Output of a DFT surrogate (not simulated directly).

Calculations on Al1 Ge2 N3 Y3 (R3m) with ML-r2SCAN+rVV10 yield a shear modulus μ of 67 GPa.
Calculations on Cd1 Hg1 P4 Sn2 (I-4) (temperature: 300) with ML-r2SCAN+rVV10 yield an average lattice thermal conductivity κL at 300 K without isotope scattering (Boltzmann transport equation, r2SCAN) of 4.4 W/(m K).
Calculations on the point defect Nb(Ga) in Ga1 Nb1 O4 (P2/c) with ML-hybrid DFT (HSE06) (remark: further charges may be stable) yield a (0/1-) defect level above the top of the valence band of 4.31 eV.
Calculations on the interchange of one Au atom and one Sr atom in Au1 Pt1 Sr2 (P4/mmm) (charge: 0) with ML-DFT (r2SCAN) yield a total energy change on exchanging the positions of two nearby atoms of 2.67 eV.
With ML-DFT (r2SCAN), we obtain for non-crystalline Mg22.5Si13.5La9O39.1N16 (remark: a learned potential made the glass) a formation energy per atom of -2.50 eV per atom.
With an ML model of the study of a defect (r2SCAN, against HSE06's band edges, with one trapped carrier's self-interaction removed), we obtain for the point defect O(S) in Au1 Dy1 S2 (R-3m) (remark: further charges may be stable) an E_f(defect) at EF = (EV + EC)/2 for the most favorable chemical potentials of 1.30 eV.
With ML-DD-r2SCANH with spin-orbit coupling, we obtain for O4 Sn1 Ti1 (P-42_1m) a predicted band gap of 4.07 eV.
With ML-r2SCAN+U+rVV10 and HSE06, we obtain for Cl9 Cs1 Mn4 (I4_1/a) a static relative permittivity of 7.7.